Values estimated by a neural network for materials that may not exist

We ran ML-r²SCAN on RuTa on amorphous HfSiO4 with 7 O/nm² between them (remark: a learned potential made the glass) and found that its unrelaxed work of separation is 1.6 J/m².
We ran ML-HSE on Zr3TiO8 [I-42m] and found that its static permittivity is 39.
When tetragonal SrCuTeF [#129] is calculated with ML-r²SCAN, the electronic permittivity is 5.9.
We ran ML-r²SCAN with HSE06 band edges on F substituting for O (F_O) in orthorhombic cadmium platinum oxide (CdPt₃O₆) [#65] (remark: further charges may be stable) and found that its transition level above valence band (+1/0) is 0.6 eV.
We ran ML-r²SCAN on orthorhombic Ho₂SiO₄S [#57] and found that its static permittivity is 16.
We ran ML-HSE06 with spin–orbit coupling on In0.5625Al0.4375As/Al0.875Ga0.125As0.3125Sb0.6875 on GaAs(001) (remark: this method failed a lab check) and found that its hole barrier from the first layer into the second is -0.6 eV.
When MgH2Cl2 [C2/m] is calculated with ML-HSE, the electronic permittivity is 2.4.
When hexagonal Nb₃Si₂Bi [#189] is calculated with ML-r²SCAN, the shear modulus is 69 GPa.